These calculated values have been blurred a little, so none is exact

Calculations on chlorine incorporated on the oxygen sublattice complexed with fluorine incorporated on the oxygen sublattice in alpha-Al2O3 (R-3c, rhombohedral) with approximate HSE06 hybrid DFT yield a complex binding energy for (Cl_O–F_O)[0] from Cl_O[+1] + F_O[−1] (energy released on pairing) of 0.96 eV.
With approximate HSE06 hybrid DFT, we obtain for lanthanum incorporated on the zirconium sublattice complexed with titanium incorporated on the hafnium sublattice in ordered Hf0.5Zr0.5O2 (Pc, monoclinic) (an ordered alloy) an ε(−1/−2) − E_v of 3.78 eV.
Calculations on barium incorporated on the hafnium sublattice complexed with a fluorine interstitial in monoclinic HfO2 with approximate HSE06 hybrid DFT (remark: Ba_Hf–F_i can rearrange into a lower defect; the host may rearrange around Ba_Hf(+1); a lower state of Ba_Hf(+1) may be missing; F_i(+1) can rearrange into a lower defect; F_i can rearrange into a lower defect) yield a complex binding energy for Fermi level at the host's own trapped hole's level (energy released on pairing) of 0.02 eV.